Machine-learning estimates for known or invented materials.

| Compound | Space group | Method | B_0 [GPa] |
|---|---|---|---|
| Tm2HfAlV2Si3 | I4/mcm, tetragonal | ML-r²SCAN | 114 |
| Y3Am2Ge3W3 | R-3m, rhombohedral | ML-r²SCAN | 96 |
| Ta2Tl4Sn3SbO10 | P21/c, monoclinic | ML-r2SCAN+U | 38 |
| Ba6Zn3Te14Pd13 | R3m, rhombohedral | ML-r2SCAN+rVV10 | 63 |
| La4SbSeS2 | P2/m, monoclinic | ML-r2SCAN+rVV10 | 74 |
| SrBe2CuSi2P5 | Pnma | ML-r²SCAN | 82 |
| LiTiRhSi | Pm | ML-PBEsol | 157 |
| KSr2CaNb4O12 | Im-3m | ML-r²SCAN | 194 |
| Ti2Nb4Np3Mo5F | Pc, monoclinic | ML-r2SCAN+D4 | 150 |
| HfAlRePt | P-6, hexagonal | ML-r²SCAN | 208 |
| Rb6BaSi8O20 | Cmme | ML-r²SCAN | 41 |
| ZnTeO4 | F-43m, cubic | ML-r²SCAN | 62 |
| Nb6MnRh | I4/mmm, tetragonal | ML-r²SCAN | 175 |
| EuMg2As2 | P-3m1, trigonal | ML-r2SCAN+rVV10 | 56 |
| Ca2AuSn2 | P4/mbm, tetragonal | ML-r²SCAN | 52 |
| Ho2MoIn | P4/mmm, tetragonal | ML-r²SCAN | 78 |
| InSn4Te2 | R3m | ML-r²SCAN | 29 |
| MnW7(P2O7)8 | P-1, triclinic | ML-r2SCAN+U | 56 |
| Pt5SiBi | P4/mmm | ML-r²SCAN | 194 |
| CrIn | P4/mmm, tetragonal | ML-r²SCAN | 79 |
| ScHfPdPt | F-43m | ML-r²SCAN | 156 |
| Mg3RhZn | Pmmn, orthorhombic | ML-r²SCAN | 68 |
| Ta8TiGa8Fe3Ni4Ir8 | P-3m1 | ML-r²SCAN | 226 |
| La9YBi2TeSe7 | P4mm, tetragonal | ML-r2SCAN+rVV10 | 67 |